Surrogate-model predictions

Crystal & Functional & Remark & Work of interfacial separation [J m⁻²] \\
\hline
Fm-3m NiSi2(111) on P63/mmc V2AlC(0001) & ML-r2SCAN+rVV10 & - & 4.04 \\
Te(10$\bar{1}$0) covered by MgO(100) & ML-r2SCAN+rVV10 & - & 0.37 \\
NbC(100) covered by Bi$_{3}$Se$_{4}$(0001) & ML-r2SCAN+rVV10 & - & 0.86 \\
InAs(111)A covered by Na$_{2}$Se(111) & ML-r2SCAN+rVV10 & - & 0.53 \\
TaN(10$\bar{1}$0) [P$\bar{6}$m2] covered by Nb$_{3}$Au(110) & ML-r2SCAN+rVV10 & - & 4.07 \\
Zn$_{2}$SnO$_{4}$(101) [spinel (111)] covered by Cr$_{3}$Si(111) & ML-r2SCAN+rVV10 & this method failed a lab check: work of separation & 3.22 \\
Rb$_{2}$PtC$_{2}$(10$\bar{1}$0) covered by NiGe(011) & ML-r2SCAN+rVV10 & this method failed a lab check: work of separation & 0.7 \\
CoSi(111) covered by InTe(100) & ML-r2SCAN+rVV10 & - & 1.88 \\